Learned estimates of DFT results for known or invented materials

1. amorphous Te47Ge45Ga8: ML-HSE06 (remark: a learned potential made the glass) estimated Eg excluding tail states 1.32 eV
2. CaGaLaO6Ti in Pc: ML-r²SCAN+U modulus of rigidity (G) 94 GPa